Compound; Symmetry; Method; Birefringence at 589 nm
MgPdTeO6; I-4; ML-r²SCAN shifted to the HSE06 gap; 0.26
C₁₂H₃₆I₄O₆S₆Zn; R3̄; ML-r²SCAN+rVV10 shifted to the HSE06 gap; 0.29
K6H2ClF3; C2/m; ML-r²SCAN shifted to the HSE06 gap; 0.0075
C14H10N4O6; P21/c; ML-r²SCAN+rVV10 shifted to the HSE06 gap; 0.60
PbSnN₂; Imma; ML-r²SCAN shifted to the HSE06 gap with spin–orbit coupling; 0.26
ScHI₂; P2₁/c; ML-r²SCAN+rVV10 shifted to the HSE06 gap; 0.156
Cd₂GeO₄; Pnma; ML-r²SCAN+U shifted to the HSE06 gap; 0.035
Ni₆V₂O₉; Cmcm; ML-r²SCAN+U shifted to the HSE06 gap; 0.083
C₁₆H₁₆BClFeO₃; P1̄; ML-r²SCAN+rVV10 shifted to the HSE06 gap; 0.127
K₂Be₃SiAs₄; C222; ML-r²SCAN shifted to the HSE06 gap; 0.33
Rb4Zr2Ge3O12; R-3c; ML-r²SCAN shifted to the HSE06 gap; 0.038
BaZnCo2F8; P2/m; ML-r²SCAN+U shifted to the HSE06 gap; 0.027